A machine-learned model estimated all of the following values to approximate the stated functional; they are not calculations or measurements. Some random noise has been added.

This section concerns Br on O's site next to Hf on Ti's site in rutile TiO2 (P42/mnm), whose binding energy for neutral pair from neutral constituents (positive = bound) in surrogate HSE06 is 0.95 eV.
In the case of the vacancy-dopant cluster In4V in diamond cubic Si (Fd-3m) after capturing a single tungsten interstitial (remark: all defects neutral), the stepwise interstitial binding energy from surrogate HSE06 is 1.01 eV.
Method: surrogate r2SCAN; property: interface segregation energy (referenced to the dopant inside the semiconductor, negative if the best interface site attracts it); structure: NbGa$_3$ (relaxed from COD 8107412) on SiGe (100) with the H_i defect at the interface (remark: an idealized interface); value: -1.4 eV.
For the (P_O–Bi_In) defect complex in cubic In₂O₃, the surrogate HSE06 pair binding energy for neutral pair from neutral constituents (energy released on pairing) is about 1.9 eV.
As for the C-Li pair (C_Cd–Li_Cd) in CdTe (cadmium telluride), the Eb for neutral pair from neutral constituents (isolated defects minus complex) with surrogate HSE06 comes out at 1.16 eV.
Method: surrogate r2SCAN; property: interface segregation energy (lowest-energy interface site minus semiconductor bulk site); structure: the Li_i defect at the boundary between SiGe (100) and a film of PdTe (relaxed from COD 1538227) (remark: an idealized interface); value: about -1.3 eV.
When an interface holding aluminum impurities at 7.7e14 cm⁻² between Pt (001) and TeO$_2$ (101) (remark: this method failed a lab check: a work of adhesion's change between two substrates) is treated with surrogate r²SCAN+rVV10, the work of adhesion (energy per area to part the interface into relaxed surfaces, leaving the impurity where the energy is lower) is about 3.1 J/m^2.
Property: interfacial work of separation; system: Bi (0001) in contact with Sc-terminated ScB$_2$ (0001) across an interface containing 1.3e15 nitrogen atoms per square centimetre (remark: not checked against measurements); surrogate r2SCAN value: about 0.3 J/m^2.
The predicted interstitial trapping energy (energy before capture minus energy after, neutral charge states throughout) for zirconium at an interstitial site bound to a vacant site bordered by three Sn in substitutional positions in Ge (germanium), using surrogate HSE06, is 2.0 eV.
In this work, the relaxed separation work (lower of the values for leaving the impurity on the film or on the substrate) for the Ag (111)/NiSi$_2$ (111) stack with 4.0 fluorine atoms per square nanometre between the layers (remark: this method has passed no lab check, and failed one on pairs that react) at the surrogate r²SCAN+rVV10 level is about 0.7 J/m^2.
The surrogate r2SCAN data give the impurity-modified work of separation for Ir (001) deposited over 10.7 atoms of phosphorus per square nanometre on Ta$_3$N$_5$ (011) (remark: not checked against measurements) as about 0.5 J/m^2.
For the defect in α-Ge made by adding interstitial nitrogen to a vacancy whose nearest neighbours include three P, we find the surrogate HSE06 sequential binding energy (energy with which the preformed neutral cluster holds one further neutral interstitial) to be 2.1 eV.
The surrogate HSE06 prediction for the capture energy (drop in energy on adding one neutral interstitial to the neutral cluster) of the niobium interstitial attached to a vacancy with four Zn on neighbouring lattice sites in diamond-cubic germanium (Fd-3m) is 2.28 eV.
With exchange and correlation described by surrogate HSE06, the interstitial detachment energy (cost of moving the added interstitial far from the cluster, all species neutral) for α-Ge containing the Au_i defect attached to the vacancy-dopant cluster Mg4V is 3.94 eV.
Surrogate r2SCAN segregation energy (energy change on moving the dopant from inside the semiconductor to its most stable interface site) for gallium occupying one Si site at the Cr (bcc)/SiGe (100) interface (remark: an idealized interface): 0.0 eV.
